Estimates, from a fitted model

Importantly, the ML-estimated ionization energy of Nd4P5S13 is 6.07 electronvolts. At ambient conditions the ML-estimated ionization energy of bismuth hydride (BiH3) is 6.57 eV.